ML-HSE06+SOC gives the GaAs1−xSbx (x = 0.25)–InxGa1−xP (x = 0.375) heterointerface on GaAs(110) (remark: this method failed a lab check) an electron barrier from the first layer into the second of 0.1 eV.

ML-HSE06+SOC predicts that the Si1−xGex (x = 0.71875)–Si1−xGex (x = 0.5625) heterointerface on Si0.5Ge0.5(001) (remark: this method failed a lab check) has an electron barrier from the first layer into the second of -0.1 eV.

ML-HSE06+SOC predicts that the ZnxCd1−xTe (x = 0.6875)–CdSe heterointerface on CdSe(001) (remark: this method failed a lab check) has an electron barrier from the first layer into the second of -1.1 eV.

ML-HSE06+SOC predicts that the Hg0.5625Zn0.4375S0.9375Se0.0625–GaAs1−xPx (x = 0.625) heterointerface on InP(110) (remark: this method failed a lab check) has an electron barrier from the first layer into the second of 0.6 eV.